Within ML-DFT (r2SCAN), tetragonal Y$_{2}$Ni$_{3}$InSn$_{4}$ (space group #115) is found to have a cohesive energy with SOC of 4.1 eV atom⁻¹. tetragonal HfNi$_{2}$Sb$_{2}$ (space group #129) was studied in ML-DFT (r2SCAN), where its cohesive energy with SOC equals 4.3 eV atom⁻¹. Within ML-DFT (r2SCAN), tetragonal Ba$_{5}$Ag$_{2}$Sn (space group #140) is found to have a cohesive energy with SOC of 2.8 eV atom⁻¹. Within ML-DFT (r2SCAN), monoclinic RhGeAs (space group #14) is found to have a cohesive energy with SOC of 4.4 eV atom⁻¹. Within ML-DFT (r2SCAN), rhombohedral Sc$_{4}$CdRhTc$_{2}$ (space group #166) is found to have a cohesive energy with SOC of 4.8 eV atom⁻¹. monoclinic WPd$_{4}$Ir$_{2}$Ni$_{2}$ (space group #12) was studied in ML-DFT (r2SCAN), where its cohesive energy with SOC equals 5.1 eV atom⁻¹. Within ML-DFT (r2SCAN), Zn2Ga6Ge (space group P4/mmm) is found to have a cohesive energy with SOC of 2.5 eV atom⁻¹. monoclinic NaAgHfTe$_{3}$ (space group #11) was studied in ML-r²SCAN+rVV10, where its cohesive energy with SOC equals 3.7 eV atom⁻¹. Within ML-DFT (r2SCAN), monoclinic Mn$_{3}$Zn$_{6}$Co$_{5}$Mo$_{2}$ (space group #6) is found to have a cohesive energy with SOC of 3.4 eV atom⁻¹. Within ML-DFT (r2SCAN), monoclinic Al$_{2}$V$_{4}$O$_{13}$ (space group #12) is found to have a cohesive energy with SOC of 6.0 eV atom⁻¹. Within ML-r²SCAN+rVV10, Y4BiTe3 (space group Cmmm) is found to have a cohesive energy with SOC of 4.7 eV atom⁻¹. orthorhombic TiAgSi (space group #69) was studied in ML-DFT (r2SCAN), where its cohesive energy with SOC equals 4.4 eV atom⁻¹. trigonal Hf$_{7}$NbNi$_{4}$Bi$_{4}$ (space group #164) was studied in ML-DFT (r2SCAN), where its cohesive energy with SOC equals 4.9 eV atom⁻¹. Within ML-DFT (r2SCAN), tetragonal RhPd$_{9}$Pt$_{2}$ (space group #123) is found to have a cohesive energy with SOC of 4.4 eV atom⁻¹. monoclinic Sc$_{6}$InTe$_{3}$Se$_{2}$ (space group #12) was studied in ML-r²SCAN+rVV10, where its cohesive energy with SOC equals 4.6 eV atom⁻¹. orthorhombic Ge$_{2}$Nb$_{2}$O$_{7}$ (space group #36) was studied in ML-DFT (r2SCAN), where its cohesive energy with SOC equals 5.8 eV atom⁻¹. monoclinic Tl$_{2}$PbCdF$_{4}$ (space group #12) was studied in ML-r²SCAN+rVV10, where its cohesive energy with SOC equals 3.2 eV atom⁻¹. Within ML-DFT (r2SCAN), Sc2Cu4GaSn (space group Amm2) is found to have a cohesive energy with SOC of 4.1 eV atom⁻¹. monoclinic C$_{12}$H$_{14}$AuBr$_{5}$N$_{2}$ (space group #14) was studied in ML-r²SCAN+rVV10, where its cohesive energy with SOC equals 4.4 eV atom⁻¹. Within ML-DFT (r2SCAN), hexagonal Pu$_{2}$ZrZnGa$_{4}$Ni$_{2}$ (space group #191) is found to have a cohesive energy with SOC of 3.9 eV atom⁻¹. monoclinic Bi$_{2}$ZrO$_{5}$ (space group #14) was studied in ML-DFT (r2SCAN), where its cohesive energy with SOC equals 4.9 eV atom⁻¹. tetragonal Sc$_{5}$SiBi$_{2}$Sb (space group #123) was studied in ML-DFT (r2SCAN), where its cohesive energy with SOC equals 4.3 eV atom⁻¹. Y3Ho3Nb2Ni6B12Ru6 (space group P2/m) was studied in ML-DFT (r2SCAN), where its cohesive energy with SOC equals 6.1 eV atom⁻¹. Within ML-r²SCAN+rVV10, ZrWMoO8 (space group P3m1) is found to have a cohesive energy with SOC of 6.5 eV atom⁻¹. Within ML-DFT (r2SCAN), Ba32Fe7CoHg3Au21 (space group I4/mmm) is found to have a cohesive energy with SOC of 3.2 eV atom⁻¹. Within ML-DFT (r2SCAN), tetragonal InGa$_{3}$Al$_{2}$ (space group #123) is found to have a cohesive energy with SOC of 2.8 eV atom⁻¹. orthorhombic TiAsSe (space group #62) was studied in ML-r²SCAN+rVV10, where its cohesive energy with SOC equals 4.5 eV atom⁻¹. Within ML-r²SCAN+rVV10, trigonal Ti$_{2}$SiSe$_{2}$ (space group #164) is found to have a cohesive energy with SOC of 5.0 eV atom⁻¹. NaTlBeTe2 (space group C2/m) was studied in ML-r²SCAN+rVV10, where its cohesive energy with SOC equals 2.8 eV atom⁻¹. HfTi3Co2Ir3Pt3 (space group Fmmm) was studied in ML-DFT (r2SCAN), where its cohesive energy with SOC equals 6.1 eV atom⁻¹. hexagonal Sc$_{3}$NiIn (space group #194) was studied in ML-DFT (r2SCAN), where its cohesive energy with SOC equals 4.2 eV atom⁻¹. Within ML-DFT (r2SCAN), hexagonal Hf$_{4}$C$_{2}$SeS (space group #187) is found to have a cohesive energy with SOC of 7.0 eV atom⁻¹.